| Crystal | Space group | System | Functional | Electron effective mass [m_e] |
|---|---|---|---|---|
| Cs2Ag2ZrSe4 | C222 | - | ML-r2SCAN+rVV10 | 0.5 |
| BeBi9Te9As5 | C2 | carriers: both | ML-HSE06 with spin-orbit coupling where it matters, over all directions | 0.20 |
| K3Rb2IO6 | Pmn21 | - | ML-DFT-r2SCAN | 0.6 |
| BiGaO3 | Pna21 | - | ML-r2SCAN+rVV10 | 1.0 |
| GeTeS4 | P21/c | - | ML-r2SCAN, without spin-orbit coupling, over all directions | 0.9 |
| Ta3Ga2H5S10 | P21/c | - | ML-r2SCAN+rVV10 | 2.1 |
| Cd7Ga3Sb3S7 | Pmm2 | - | ML-DFT-r2SCAN | 0.12 |
| CeYCu2O2Te2 | P4mm | - | ML-DFT-r2SCAN | 2.7 |
| ZnMg3(CO3)4 | C2 | - | ML-DFT-r2SCAN | 1.3 |
| MgZnS2 | I-42d | - | ML-r2SCAN+rVV10 | 0.25 |
| Sr4Li2Se3S2 | P222 | - | ML-r2SCAN+rVV10 | 0.5 |
| SrAl2C2 | I4/mcm | - | ML-DFT-r2SCAN | 0.4 |